Surrogate-model predictions

When cubic GaSb(110)/cubic SrCl₂(110) is calculated with ML-r2SCAN+rVV10, the work of interfacial separation is 0.28 J/m2.